Predictions of a model fitted to DFT (not simulated directly):

With ML-HSE06, on the structure from r²SCAN+U, we obtain for Zr11VO24 (P1) an electronic permittivity of 4.60. Calculations on Na4Al3Ge3O12I (P-3) with ML-r²SCAN yield an electronic permittivity of 2.52. With ML-r²SCAN and HSE06, we obtain for LiAgAu2Ti2O6 (Cmcm) an electronic permittivity of 6.80. With ML-r²SCAN, we obtain for Cs4NCl3F4 (F23) an electronic permittivity by r2SCAN of 2.36. Calculations on SrAg2Te2 (Pnma) with ML-HSE yield an electronic permittivity of 8.4. Calculations on MgTiN2 (R-3m) with ML-r²SCAN yield an electronic permittivity by r2SCAN of 10.0. Calculations on BaMg5Te3S3 (R3) with ML-HSE yield an electronic permittivity of 4.68. With ML-HSE, we obtain for LiBN2H6 (P2_1/c) an electronic permittivity of 2.40. With ML-r²SCAN, we obtain for Lu6Sn4O17 (P2/c) an electronic permittivity of 3.96. With ML-r²SCAN, we obtain for Cs5NaPdTe2 (Amm2) an electronic permittivity by r2SCAN of 4.85. Calculations on Ga5As2PSe3 (Pmm2) with ML-r²SCAN yield an electronic permittivity of 8.7. Calculations on gallium ferrite (Pna2_1) with ML-HSE yield an electronic permittivity of 4.59. Calculations on SrAlO(BO3) (Pccn) with ML-HSE yield an electronic permittivity of 2.53. Calculations on Cr2TiO8 (P2) with ML-r²SCAN yield an electronic permittivity by r2SCAN of 4.74. Calculations on NaInSe2 (P2_1/c) with ML-r²SCANh yield an electronic permittivity of 5.16. With ML-HSE, we obtain for BaAlSi4O3P5 (C222_1) an electronic permittivity of 5.60.